Output of a DFT surrogate (not first-principles results):

ML-r²SCAN run on cubic Rh2Lu2O7 in Fd-3m finished: bare plasma frequency ωpl = 1.50 eV
ML-r²SCAN run on NbMoSn2 in C2/m finished: bare plasma frequency ωpl = 3.24 eV
ML-r²SCAN run on Ba2NiZn in P21/m finished: bare plasma frequency ωpl = 2.49 eV
ML-r²SCAN run on orthorhombic Pd8VMg2Y in Fmmm finished: bare plasma frequency ωpl = 3.09 eV
ML-r²SCAN run on tetragonal Al4Pt3ScLa2 in P-4m2 finished: bare plasma frequency ωpl = 3.49 eV
ML-r²SCAN run on rhombohedral Ru8ScCa3 in R3m finished: bare plasma frequency ωpl = 4.26 eV
ML-r²SCAN run on BaAg2AlSi in P4/nmm finished: bare plasma frequency ωpl = 4.53 eV
ML-r²SCAN run on orthorhombic Co4Sr2SiGe in Cmcm finished: bare plasma frequency ωpl = 2.49 eV
ML-r²SCAN run on Zr2NbTe in P4/mmm finished: bare plasma frequency ωpl = 4.14 eV
ML-r²SCAN run on SrY3Au9 in C2/m finished: bare plasma frequency ωpl = 3.90 eV
ML-r²SCAN run on HfTiFe2N4 in P63/mmc finished: bare plasma frequency ωpl = 2.13 eV
ML-r²SCAN run on orthorhombic AlPdBa2 in Cmmm finished: bare plasma frequency ωpl = 2.85 eV